Estimates, from a fitted model

# ML-estimated band gap [eV]
Tm0.8Tl0.8Sn0.2Se2 is 1.42
Al0.99Zn0.01Te0.01Sb0.99 is 1.66
H1.9F0.1 is 12.81
CsK$_{5}$Te$_{3}$ is 2.66
Cu3NbSe0.08S3.92 is 2.57
NbAgS2O7 is 3.01
InP$_{0.9}$Sb$_{0.1}$ is 1.12
Zn(BiTe$_{2}$)$_{2}$ is 0.37
Lu$_{2}$ZnSe$_{4}$ is 1.86
Tl$_{2}$Cu$_{2}$Si$_{0.98}$Sn$_{0.02}$S$_{4}$ is 1.98
NaYSe2 is 3.23
KTbCdTe3 is 1.76
BaLaAgO$_{3}$ is 3.31
Ca$_{3}$Se$_{3}$PO$_{8}$ is 4.38
Cu$_{0.48}$Zn$_{1.52}$O is 1.55
Pr$_{2}$BInO$_{6}$ is 4.33
TlAg$_{0.2}$Cu$_{0.8}$TaSe$_{3}$ is 0.93
Ama2 SrZnSn0.92Si0.08Se4 is 2.22
EuAgGePS$_{6}$ is 2.34
CsSn0.6Ge0.4Br3 is 1.93
rubidium monophosphide is 1.31
SiH6BF4N3 is 7.19
InCuSe$_{1.04}$S$_{0.96}$ is 1.22
tetragonal Sr$_{2}$NiN$_{2}$ (I4/mmm, no. 139) is 1.15
Rb$_{4}$HfHg$_{6}$S$_{10}$ is 2.24
Cu0.7Ga0.3NbN2 is 1.18
orthorhombic Li$_{2}$MnCl$_{4}$ (Cmmm, no. 65) is 5.24
CaPrAgP2 is 0.96
ZnYAlSe4 is 2.53
La$_{2}$ZnS$_{4}$ is 2.74
Rh$_{5}$O$_{6}$ is 0.74
GeTaO$_{6}$ is 4.41